## P63/mmc Lu(0001) on R-3m Ba3Nb2O8(0001)
ML-r2SCAN+rVV10 with HSE06 band edges results
remark: this method failed a lab check
hole barrier: 5.44 eV

## tetragonal BaO<sub>2</sub>(001) with a cubic Nb<sub>3</sub>Ge(111) overlayer
ML-r2SCAN+rVV10 with HSE06 band edges results
remark: this method failed a lab check
hole barrier: 1.77 eV

## P63/mmc Ti3AlC2(0001) on P-43m Cu3VSe4(100), fit 2
ML-r2SCAN+rVV10 with HSE06 band edges results
remark: this method failed a lab check
hole barrier: 1.04 eV

## monoclinic NiWO<sub>4</sub>(120) with a cubic VN(100) overlayer
ML-r2SCAN+rVV10 with HSE06 band edges results
remark: this method failed a lab check
hole barrier: 3.11 eV

## Fm-3m Al(100) on F-43m GaAs(100)
ML-r2SCAN+rVV10 with HSE06 band edges results
remark: this method failed a lab check
hole barrier: 0.45 eV

## orthorhombic Ba<sub>2</sub>PdF<sub>6</sub>(100) with an anti-ThCr2Si2-type Gd<sub>2</sub>BiO<sub>2</sub>(101) overlayer
ML-r2SCAN+rVV10 with HSE06 band edges results
remark: this method failed a lab check; 4f levels left out
hole barrier: 2.99 eV

## zircon-type ZrSiO<sub>4</sub>(110) with a monoclinic Pt<sub>3</sub>Si(110) overlayer
ML-r2SCAN+rVV10 with HSE06 band edges results
remark: this method failed a lab check
hole barrier: 4.26 eV

## grossite CaAl<sub>4</sub>O<sub>7</sub>(100) with a cubic VH<sub>2</sub>(111) overlayer
ML-r2SCAN+rVV10 with HSE06 band edges results
remark: this method failed a lab check
hole barrier: 3.72 eV

## trigonal SrSb<sub>2</sub>O<sub>6</sub>(11-20) with a cubic HfRu(110) overlayer
ML-r2SCAN+rVV10 with HSE06 band edges results
remark: this method failed a lab check
hole barrier: 4.43 eV

## Pm-3m LaZn(110) on I-43d Bi4Si3O12(110)
ML-r2SCAN+rVV10 with HSE06 band edges results
remark: this method failed a lab check
hole barrier: 3.40 eV

## Fm-3m Cu(111) on Fm-3m MnS(100)
ML-r2SCAN+rVV10 with HSE06 band edges results
remark: this method failed a lab check
hole barrier: 1.57 eV

## hexagonal AlN(10-10) with a body-centered cubic W(110) overlayer, fit 2
ML-r2SCAN+rVV10 with HSE06 band edges results
remark: this method failed a lab check
hole barrier: 3.01 eV

## monoclinic Lu<sub>2</sub>SiO<sub>5</sub>(10-1) with a tetragonal YB<sub>4</sub>(100) overlayer
ML-r2SCAN+rVV10 with HSE06 band edges results
remark: this method failed a lab check
hole barrier: 4.70 eV

## rhombohedral Al<sub>2</sub>O<sub>3</sub>(0001) with a tetragonal Sr<sub>2</sub>Nb<sub>5</sub>O<sub>9</sub>(001) overlayer
ML-r2SCAN+rVV10 with HSE06 band edges results
remark: this method failed a lab check
hole barrier: 4.34 eV

## P63/mmc Cr2AlC(0001) on C2/c BiVO4(11-1)
ML-r2SCAN+rVV10 with HSE06 band edges results
remark: this method failed a lab check
hole barrier: 2.63 eV

## half-Heusler YPtSb(110) with a Cu3Au-type VIr<sub>3</sub>(111) overlayer
ML-r2SCAN+rVV10 with HSE06 band edges results
remark: this method failed a lab check
hole barrier: 0.01 eV